Approximate values: calculated results with some random noise added.

The value we adopt for the approximate HSE06 hybrid DFT Eb (neutral pair from neutral constituents, positive if bound) of F on O's site next to N on O's site in rutile GeO2 (P42/mnm) is about 2.01 eV.
As for the titanium–vacancy pair moving on the germanium sublattice in rutile germanium dioxide (q = -4), the Em along [0 0 1] with approximate r2SCAN meta-GGA comes out at 3.46 eV.
For the vacancy–copper complex (v_{O}–Cu_{Zn}) in wurtzite zinc oxide (P6_3mc, No. 186), we find the approximate HSE06 hybrid DFT metastable (0/-) level relative to the valence band maximum to be 2.20 eV.
As for substitutional Pb on Ge or Si sites at the Ge/Si0.25Ge0.75(001) interface (1.59×10¹⁴/cm²) (remark: the alloy is an ordered stand-in), the impurity segregation energy (interface minus bulk Si0.25Ge0.75) with approximate r2SCAN meta-GGA comes out at 0.04 eV.
Here the Eb (neutral pair from neutral constituents, positive if bound) for As on Ge's site next to a vacancy of Ge in rutile GeO2 (P42/mnm) (remark: the host may rearrange around As_Ge–v_Ge(0); As_Ge–v_Ge can rearrange into a lower defect; v_Ge(0) can rearrange into a lower defect; the host may rearrange around v_Ge(0); v_Ge can rearrange into a lower defect) is given by approximate HSE06 hybrid DFT as 2.83 eV.
Based on approximate r2SCAN meta-GGA, the segregation energy at the most favorable site for the Al(Re) alloy at 550 K is estimated at -0.55 eV.
